Estimates for ideal, clean interfaces

Re(0001)/Mo-terminated Mo$_2$B(001) stack by ML-predicted r2SCAN+rVV10 (remark: this method has passed no lab check, and failed one on pairs that react) → ideal work of separation 5.78 J m⁻²
tetragonal HfH$_2$(101) on tetragonal TiGa$_3$(112) by ML-predicted r2SCAN+rVV10 → ideal work of separation 2.28 J m⁻²